1. P63/mmc Ti2AlC(0001) on P-31m CaSb2O6(10-12): ML-r²SCAN+rVV10 with HSE06 band edges (remark: this method failed a lab check) n-type Schottky barrier height 0.4 eV